ML estimates for possibly hypothetical materials.

ML-r2SCAN run on monoclinic triiron aluminide (Fe₃Al) in #5 finished: αV/3 at 300 K = 11.8 ×10⁻⁶ K⁻¹
ML-r2SCAN+rVV10 run on ErMg(100) covered by WN(101̄0) (remark: this method failed a lab check) finished: work of interfacial separation = 3.42 J m-2
ML-r2SCAN run on K3Sc2AlF12 in P-1 (remark: without LO-TO splitting) finished: ω_max(Γ) = 657 1/cm
ML-r2SCAN run on Cr in the Ni matrix (T = 450 K) finished: segregation free energy at grain boundaries (ΔF_seg) = -0.19 eV
ML-r2SCAN+rVV10 run on tetragonal Sr₂Hf₆Sc₃Te₁₈ in #99 finished: bulk modulus = 33.7 GPa
ML-HSE06 run on tetragonal CuAlSnSe₄ in #82 finished: optical dielectric constant = 7.26
ML-r2SCAN+U run on Sr2NbPtO6 in C2/m finished: shear modulus = 50 GPa
ML-r2SCAN+rVV10 run on bilayer AlSbTe3 (remark: this method failed a lab check) finished: interlayer separation energy = 0.262 J m-2